crystal & space group & case & functional & result \\
\hline
CoAl(110) on KBr(001) (rock salt structure) & - & - & ML-r²SCAN+rVV10 with HSE06 band edges & Schottky barrier to the conduction band 2.6 eV \\
BaFeN3 & C2/m & neutral N vacancy (V(N)), N-rich & ML-DFT-r2SCAN & defect formation energy 0.8 eV \\
F-terminated diamond(111) covered by NiSb & - & - & ML-DFT-r2SCAN & interface energy per unit area -4.7 J m-2 \\
La3CdGaO7 & P63 & - & ML-DFT-r2SCAN & static relative permittivity 19 \\